According to ML-DFT-r2SCAN, amorphous Hf80Al11Ti9 oxide (remark: a learned potential made the glass) has a static relative permittivity ε_r of 18.8.